orthorhombic ordered Sr0.5Ca0.5HfO3 in Pmc21, orthorhombic was studied in ML-HSE06, where its high-frequency dielectric constant equals 3.88.